ML-r²SCAN+rVV10 predicts that TiAl3(001) (I4/mmm) on top of IrO2(110) (P4_2/mnm) (remark: this method failed a lab check) has a work of separation of 4.63 J/m².